Output of a DFT surrogate for real and hypothetical materials (not calculations).

With ML-HSE06, we obtain for In1 Li18 O36 Ta17 in No. 156 an estimated electronic band gap of 1.82 eV. With ML-HSE06, we obtain for Ge3 Se4 Sn3 Te2 in No. 14 an estimated electronic band gap of 0.64 eV. Calculations on Cr1 Se1 Te1 in No. 186 with ML-HSE06 yield an estimated electronic band gap of 0.00 eV. With ML-HSE06, we obtain for ordered Cs0.5Li0.5AcO2 in No. 63 an estimated electronic band gap of 4.29 eV. Calculations on C18H32N8O2 in No. 2 with ML-HSE06 yield an estimated electronic band gap of 4.95 eV. With ML-HSE06, we obtain for ordered Rb0.5Na0.5BF4 in No. 148 an estimated electronic band gap of 10.20 eV. With ML-DD-r2SCANH, we obtain for Y4Co3IrO12 in P-1 an estimated electronic band gap of 1.25 eV. Calculations on Ir3 Rh1 Sc2 Sn4 in No. 115 with ML-HSE06 yield an estimated electronic band gap of 0.00 eV. Calculations on Au4 Ir1 Pt1 in No. 65 with ML-HSE06 yield an estimated electronic band gap of 0.00 eV. With ML-HSE06, we obtain for Sr2CuTiSe5 in Cmc21 an estimated electronic band gap of 0.00 eV. With ML-DD-r2SCANH with spin-orbit coupling, we obtain for ordered Zn0.32Cd0.44Hg0.24Se0.6S0.4 in No. 14 an estimated electronic band gap of 1.58 eV. With ML-HSE06, we obtain for Cu2 In1 Sr2 in No. 65 an estimated electronic band gap of 0.00 eV. With ML-HSE06, we obtain for In4 Si1 in No. 74 an estimated electronic band gap of 0.00 eV. With ML-HSE06, we obtain for C26H40FeF2O2 in No. 2 an estimated electronic band gap of 4.59 eV. With ML-HSE06, we obtain for Cu2Nb2O7 in P31m an estimated electronic band gap of 3.14 eV. With ML-G0W0 with spin-orbit coupling, we obtain for barium orthostannate in No. 64 an estimated electronic band gap of 5.13 eV. With ML-G0W0 with spin-orbit coupling, we obtain for Cs1 O5 Si1 V1 in No. 33 an estimated electronic band gap of 5.78 eV. With ML-HSE06, we obtain for nitrosonium hexafluorophosphate in No. 2 an estimated electronic band gap of 4.71 eV. With ML-HSE06, we obtain for As3 La5 O14 in No. 176 an estimated electronic band gap of 5.11 eV. Calculations on ZnCl2·2H2O in No. 71 with ML-HSE06 yield an estimated electronic band gap of 5.92 eV. Calculations on ordered Mg1.25Zn3.75In2Sn4 in No. 111 with ML-HSE06 yield an estimated electronic band gap of 0.00 eV. With ML-HSE06, we obtain for K8 O1 Se3 in No. 221 an estimated electronic band gap of 2.60 eV. Calculations on In3PS3 in C2/c with ML-HSE06+D3 yield an estimated electronic band gap of 1.60 eV. Calculations on Ac1 K1 Se4 Sr2 in No. 10 with ML-HSE06 yield an estimated electronic band gap of 2.91 eV.